According to ML-r²SCAN+rVV10, quasi-harmonic to first order, intermetallic La<sub>2</sub>RhGa<sub>10</sub> [I4/mmm, no. 139] has an average linear CTE at 300 K (r2SCAN) of 13 ppm/K.
According to ML-r²SCAN, intermetallic Sr<sub>2</sub>PtFeGa<sub>4</sub> [Amm2, no. 38] has an estimated bandgap of 0.0 eV.
At the ML-r²SCAN level, Cr<sub>2</sub>S<sub>3</sub>O<sub>9</sub>(10-11) surface [P6<sub>3</sub>/m, no. 176] shows an IP of 6.0 eV.
At the ML-HSE level, amorphous Si<sub>31.9</sub>Sc<sub>1.7</sub>O<sub>66.4</sub> (remark: a learned potential made the glass) shows an estimated bandgap with tail states of 6.3 eV.
At the ML-r²SCAN on a learned potential's paths level, Zn diffusion via vacancies in intermetallic ScZn<sub>5</sub> [P6/mmm, no. 191] (path: the easiest) shows a diffusion energy barrier of 0.3 eV.
At the ML-HSE level, MnZr<sub>2</sub>NbO<sub>8</sub> (manganese zirconium niobium oxide) [C2/m, no. 12] shows an estimated bandgap of 2.8 eV.
According to ML-r²SCAN on a learned potential's paths, Sc migration by the interstitial mechanism in Sc3AsS4 [Pmn21] (charge: 1, path: the easiest) has a diffusion energy barrier of 1.7 eV.
At the ML-r²SCAN+rVV10 level, Ta3SnTe6 [Pnma] shows a bulk elastic modulus of 42 GPa.
At the ML-HSE level, YHgInS4 [Imma] shows an estimated bandgap of 1.4 eV.
According to ML-r²SCAN, Ca<sub>3</sub>NbPd<sub>4</sub>O<sub>9</sub> (calcium niobium palladium oxide) [Pmc2<sub>1</sub>, no. 26] (remark: without LO-TO splitting) has a highest optical phonon frequency at Γ of 734 cm⁻¹.
At the ML-r²SCAN level, the (1 0 0) surface plane of Ba<sub>8</sub>Pd<sub>23</sub>TaO<sub>32</sub> (barium palladium tantalum oxide) [Imm2, no. 44] shows a specific surface energy of 1.4 J/m2.
At the ML model of a dielectric-dependent hybrid+SOC level, a KNbO<sub>3</sub>/BaTi<sub>0.75</sub>Sn<sub>0.25</sub>O<sub>3</sub> heterostructure on Ba<sub>0.5</sub>Pb<sub>0.5</sub>TiO<sub>3</sub>(001) (remark: this method failed a lab check) shows a conduction-band edge of the second layer above that of the first layer of 0.5 eV.
At the ML-r²SCAN, quasi-harmonic to first order level, CuHf<sub>2</sub>S<sub>4</sub> (copper hafnium sulfide) [Fd-3m, no. 227] shows an average linear CTE at 300 K (r2SCAN) of 10 ppm/K.
According to ML-r²SCAN+rVV10, a neutral Si vacancy in TiMoCo<sub>2</sub>Si<sub>2</sub> (titanium molybdenum cobalt silicide) [I-42d, no. 122] (Si-rich) has a ΔE<sub>f</sub> of 5.0 eV.
At the ML-r²SCAN+rVV10 with HSE06 band edges level, a tetragonal GeO<sub>2</sub> (110)/SnO<sub>2</sub> (110) junction, lattice match 3 shows a valence-band edge of the film above that of the substrate of 0.1 eV.
At the ML-r²SCAN level, the (110) surface of Ca5Mg2 [Ibam] shows a specific surface energy of 0.6 J/m2.